Machine-learning estimates, not calculations

Formula	Theory	Remark	Work of separation [J/m²]
RuO2 (110) [P42/mnm] grown on HgIn (10-14) [R-3m]	ML-r2SCAN+rVV10	-	1.62
Rb2PtCl6 (110) [Fm-3m] grown on CrSBr (001) [Pmmn]	ML-r2SCAN+rVV10	-	0.2
P4/mmm MnPt(101) on I4/mmm Sr3Ti2O7(001)	ML-r2SCAN+rVV10	this method failed a lab check: work of separation	1.14
film of Pt (001) on MnP-type NiGe (011)	ML-r2SCAN+rVV10	this method has passed no lab check, and failed one on pairs that react	3.71
Y2C3 (100) [I-43d] grown on BaSnO3 (100) [Pm-3m]	ML-r2SCAN+rVV10	this method failed a lab check: work of separation	3.12
P63/mmc Hf(10-10) on P63/mmc La(0001)	ML-r2SCAN+rVV10	-	2.63
Cu3TaS4 (100) [P-43m] grown on MgTe (11-20) [P63mc]	ML-r2SCAN+rVV10	-	0.58
P-6m2 MoC(11-20) on Pm-3m ZrIr3(110)	ML-r2SCAN+rVV10	-	5.1
LaPt2 (100) [Fd-3m] grown on ScSb (100) [Fm-3m]	ML-r2SCAN+rVV10	-	1.79
MgB9N (10-11) [R-3m] grown on ZnO (10-10) [P63mc]	ML-r2SCAN+rVV10	-	2.46
Pm-3m SrHg(110) on Cmcm InVO4(010)	ML-r2SCAN+rVV10	this method failed a lab check: work of separation	2.19
YbHg (110) [Pm-3m] grown on NbSe2 (0001) [P63/mmc]	ML-r2SCAN+rVV10	-	1.96
film of Rh (111) on B-terminated aluminium diboride-type AlB2 (0001)	ML-r2SCAN+rVV10	this method has passed no lab check, and failed one on pairs that react	4.31
Pnnm FeP2(001) on I-42m Zr3GeO8(101)	ML-r2SCAN+rVV10	-	1.89
V3Sb (111) [Pm-3n] grown on CeO2 (111) [Fm-3m]	ML-r2SCAN+rVV10	this method failed a lab check: work of separation	3.39
R-3m Ba3P2O8(0001) on P-3m1 MgBr2(0001)	ML-r2SCAN+rVV10	-	0.22
film of CuPd (110) on cubic perovskite-type KMgF3 (110)	ML-r2SCAN+rVV10	this method failed a lab check: a work of adhesion's change between two substrates	0.53
CuRhO2 (01-12) [R-3m] grown on ZnAl2O4 (110) [Fd-3m]	ML-r2SCAN+rVV10	-	1.44
film of Pb (111) on antifluorite-type Li2O (111)	ML-r2SCAN+rVV10	this method failed a lab check: a work of adhesion's change between two substrates	0.35
LaAlO3 (01-12) [R-3c] grown on ZnGeP2 (100) [I-42d]	ML-r2SCAN+rVV10	-	1.6
Nb2C (201) [Pnma] grown on AlB2 (10-12) [P6/mmm]	ML-r2SCAN+rVV10	-	3.83
Li2O (111) [Fm-3m] grown on SrH2 (011) [Pnma]	ML-r2SCAN+rVV10	-	0.4
Pnma BaCu2Se2(001) on Fm-3m Li2Te(111)	ML-r2SCAN+rVV10	-	0.53
P4/mmm PdHg(101) on P-3m1 SrZn2P2(0001)	ML-r2SCAN+rVV10	this method failed a lab check: work of separation	1.33